| Compound | Symmetry | System | Theory | Ionization energy [eV] |
|---|---|---|---|---|
| monoclinic BiPt$_{2}$KFr$_{3}$Sb$_{3}$ | P2$_{1}$/m | (010) surface, from the bulk band edges | ML-HSE06 | 2.82 |